Estimated by a model fitted to DFT

{"formula": "P63/mmc Ti2GaN(0001) on Pm-3m LaPd3(110)", "xc": "ML-r²SCAN+rVV10", "work of separation [J/m²]": 4.19}
{"formula": "orthorhombic Rb2P3(111)/cubic CdS(100) interface", "xc": "ML-r²SCAN+rVV10", "work of separation [J/m²]": 0.64}
{"formula": "cubic ZrB12(110)/orthorhombic Rb2ZnCl4(010) interface", "xc": "ML-r²SCAN+rVV10", "remark": "this method failed a lab check: work of separation", "work of separation [J/m²]": 0.69}
{"formula": "tetragonal MgGeP2(110)/rhombohedral NaLuS2(10-14) interface", "xc": "ML-r²SCAN+rVV10", "work of separation [J/m²]": 0.7}
{"formula": "orthorhombic YGe3(010)/rhombohedral Sr2NI(11-20) interface", "xc": "ML-r²SCAN+rVV10", "remark": "this method failed a lab check: work of separation", "work of separation [J/m²]": 1.06}
{"formula": "trigonal Sb2Te(0001)/trigonal Ho2O2Se(0001) interface", "xc": "ML-r²SCAN+rVV10", "remark": "this method failed a lab check: work of separation", "work of separation [J/m²]": 0.28}
{"formula": "interface between Sr(111) and YPO4(100)", "xc": "ML-r²SCAN+rVV10", "remark": "this method failed a lab check: a work of adhesion's change between two substrates", "work of separation [J/m²]": 0.98}
{"formula": "P4/nmm LaCuOS(001) on I4/mmm BaO2(001)", "xc": "ML-r²SCAN+rVV10", "work of separation [J/m²]": 1.08}
{"formula": "tetragonal In(101)/orthorhombic CaPtO3(110) interface", "xc": "ML-r²SCAN+rVV10", "remark": "this method failed a lab check: work of separation", "work of separation [J/m²]": 2.32}
{"formula": "I41/amd YSi2(103) on P-3m1 Ta2C(10-10)", "xc": "ML-r²SCAN+rVV10", "work of separation [J/m²]": 3.91}
{"formula": "tetragonal Ba2ZnN2(101)/cubic AlAs(111)B interface", "xc": "ML-r²SCAN+rVV10", "work of separation [J/m²]": 1.9}
{"formula": "cubic FeCo(110)/monoclinic MgV2O6(001) interface", "xc": "ML-r²SCAN+rVV10", "remark": "this method failed a lab check: work of separation", "work of separation [J/m²]": 1.67}
{"formula": "hexagonal Sc5Si3(10-10)/cubic BaF2(111) interface", "xc": "ML-r²SCAN+rVV10", "remark": "this method failed a lab check: work of separation", "work of separation [J/m²]": 1.09}
{"formula": "hexagonal Mg(10-10)/cubic CsBr(110) interface", "xc": "ML-r²SCAN+rVV10", "remark": "this method failed a lab check: work of separation", "work of separation [J/m²]": 0.23}
{"formula": "cubic TmIn3(111)/cubic NiMnSb(111) interface", "xc": "ML-r²SCAN+rVV10", "work of separation [J/m²]": 2.22}
{"formula": "orthorhombic SrBi2Ta2O9(100)/cubic MgSc2S4(100) interface", "xc": "ML-r²SCAN+rVV10", "work of separation [J/m²]": 1.5}
{"formula": "tetragonal Hf2Si(101)/cubic Na(100) interface", "xc": "ML-r²SCAN+rVV10", "work of separation [J/m²]": 1.03}
{"formula": "monoclinic CuAl(001)/cubic K2PdCl6(111) interface", "xc": "ML-r²SCAN+rVV10", "remark": "this method failed a lab check: work of separation", "work of separation [J/m²]": 1.3}
{"formula": "R3m NiS(11-20) on Cmcm SnSe(010)", "xc": "ML-r²SCAN+rVV10", "remark": "this method failed a lab check: work of separation", "work of separation [J/m²]": 0.53}
{"formula": "tetragonal YSi2(103)/hexagonal Ta2AlC(0001) interface", "xc": "ML-r²SCAN+rVV10", "work of separation [J/m²]": 3.96}
{"formula": "interface between Tl(0001) and NiSi(111)", "xc": "ML-r²SCAN+rVV10", "remark": "this method has passed no lab check, and failed one on pairs that react", "work of separation [J/m²]": 1.47}
{"formula": "rhombohedral Ni3Se2(01-12)/cubic MgPd(110) interface", "xc": "ML-r²SCAN+rVV10", "work of separation [J/m²]": 1.17}
{"formula": "orthorhombic LiB3O5(100)/monoclinic HfZrO4(001) [ferroelectric hafnia (100)] interface", "xc": "ML-r²SCAN+rVV10", "work of separation [J/m²]": 1.1}
{"formula": "P63/mmc La(0001) on Immm LiC(011)", "xc": "ML-r²SCAN+rVV10", "remark": "this method failed a lab check: work of separation", "work of separation [J/m²]": 1.11}
{"formula": "cubic Xe(100)/hexagonal AlN(10-10) interface", "xc": "ML-r²SCAN+rVV10", "work of separation [J/m²]": 0.23}
{"formula": "cubic Pd(111)/hexagonal MgTe(10-10) interface", "xc": "ML-r²SCAN+rVV10", "remark": "this method failed a lab check: work of separation", "work of separation [J/m²]": 1.54}
{"formula": "trigonal Ti2O(01-11)/cubic YAg(110) interface", "xc": "ML-r²SCAN+rVV10", "work of separation [J/m²]": 2.15}
{"formula": "tetragonal Ca4Sb2O(001)/rhombohedral RbLuS2(0001) interface", "xc": "ML-r²SCAN+rVV10", "work of separation [J/m²]": 0.22}
{"formula": "cubic Rh2P(110)/trigonal HfS2(0001) interface", "xc": "ML-r²SCAN+rVV10", "remark": "this method failed a lab check: work of separation", "work of separation [J/m²]": 0.7}
{"formula": "orthorhombic Ga(111)/tetragonal NbIr(100) interface", "xc": "ML-r²SCAN+rVV10", "work of separation [J/m²]": 3.99}
{"formula": "cubic Ta(110)/cubic BaO(100) interface", "xc": "ML-r²SCAN+rVV10", "remark": "this method failed a lab check: work of separation", "work of separation [J/m²]": 1.61}
{"formula": "interface between Sr(111) and α-cristobalite-type SiO2(001)", "xc": "ML-r²SCAN+rVV10", "remark": "this method failed a lab check: a work of adhesion's change between two substrates", "work of separation [J/m²]": 2.63}